Wherever a method is named below, the value is a machine-learned estimate of what it would give, not a calculation or measurement. Some random noise has been added.

[surrogate r2SCAN+rVV10] The relaxed separation work (lower of the values for leaving the impurity on the film or on the substrate) for the Mg(0001)/TiB(210) (FeB structure) interface after the addition of a sheet density of 1.0e15 C atoms per cm² (remark: this method has passed no lab check, and failed one on pairs that react) is 1.9 J/m².
For reference, the surrogate r2SCAN relaxed film-substrate work of separation for Pd(001) on PtCoO2(11-20) (delafossite structure) with 6.9 Mn atoms per square nanometre where the two meet (remark: not checked against measurements) is 2.7 J/m2.
When a film of Pt3Sn(111) on thortveitite-type Y2Si2O7(110) with 9.5 atoms/nm² of O at the interface (remark: not checked against measurements) is treated with surrogate r2SCAN, the relaxed work of adhesion is 1.1 J/m2.
With surrogate HSE06, the pair binding energy (energy of the isolated neutral defects minus that of the neutral pair) for Ge (Fd-3m) with an interstitial Pd atom sitting right next to a substitutional In atom is about 0.98 eV.
Surrogate HSE06 | the defect in Si made by adding a single Mn interstitial to the Te2V complex | neutral-interstitial binding energy | about 2.1 eV
The film-substrate work of separation (including relaxation, with the impurity remaining on the surface where it is more stable) for a layer of Ag(111) on a substrate of MoB(110) (α-MoB structure) with C at a coverage of 0.40 ML sandwiched between them (remark: this method has passed no lab check, and failed one on pairs that react), according to surrogate r2SCAN+rVV10, is 1.79 J/m².
Surrogate r2SCAN separation energy per unit area (after relaxation, impurity kept on the side that minimizes the energy) for an interface holding 12.5 atoms of B per square nanometre between Ca(111) and bixbyite-type Sc2O3(110) (remark: not checked against measurements): about 1.07 J/m2.
Applied to the nearest-neighbour pair of substitutional F on the O site and the Sr-on-Hf substitution in HfSiO4, surrogate HSE06 gives the neutral complex binding energy as 6.5 eV.
The value we adopt for the surrogate r2SCAN segregation energy (minimum dopant energy over interface sites minus its energy within the semiconductor) of interstitial Fe placed at the Er-on-Si(001) interface (remark: an idealized interface) is -2.3 eV.
Surrogate HSE06 | the Cl_O substitutional defect and the W_i defect in adjacent positions in the Ga2O3 (C2/m) lattice | complex binding energy (sum of the two neutral formation energies minus that of the neutral pair) | about -1.4 eV
When Ag(001) on rock salt-type TiN(001) with O at a dose of 2.5e14 cm^-2 trapped beneath the film (remark: not checked against measurements) is treated with surrogate r2SCAN, the relaxed work of adhesion is 0.5 J/m².
Next is interstitial F at the interface between YIn3 and Ge(111) (remark: an idealized interface), where surrogate r2SCAN puts the bulk-to-interface segregation energy at -2.6 eV.
The surrogate r2SCAN value of the segregation energy per dopant atom for the Sc (hcp)/Ge(110) heterointerface hosting the Se-on-Ge substitution (remark: an idealized interface) is -3.6 eV.
